# Output of a DFT surrogate (not first-principles results)

[ML-r²SCAN] Sb dissolved in Ru at 800 K: Gibbs energy of GB segregation = -0.76 eV